Ag$_{2}$ZnGa$_{2}$S$_{5}$ (010) (Cm)
functional: ML-RPBE
N adsorption energy (RPBE): 2.24 eV

RuIr$_{2}$Zn$_{9}$ (0001) (P6$_{3}$/mmc)
functional: an ML model of the study of adsorption in HSE06 (starting from r²SCAN's structures)
ΔE_C* (HSE06): 3.75 eV

CrFe14Si2Ge2 (I4/mmm), (110) surface
functional: ML-RPBE
H adsorption energy (RPBE): -0.64 eV

Cu$_{9}$Sn (001) (Pmmm)
functional: an ML model of the study of adsorption in HSE06+D4 (starting from r²SCAN's structures)
adsorption energy of hydrogen from HSE06 with the D4 dispersion correction: -0.24 eV